# Values estimated by a neural network for materials that may not exist

ML-HSEsol run on Na2BaO2 in Cmcm finished: predicted band gap = 3.91 eV
ML-r²SCAN+rVV10 run on amorphous B36N22H30Sn12 at 2.786 g/cm³ (remark: a learned potential made the glass) finished: elastic modulus = 262 GPa
ML-r²SCAN+rVV10 run on Ta0.73La0.23Hf0.04O2.25 glass (remark: a learned potential made the glass) finished: elastic modulus = 88 GPa
ML-r2SCAN meta-GGA run on LuBi15Zr8O40 in P1, no. 1 finished: predicted band gap = 2.67 eV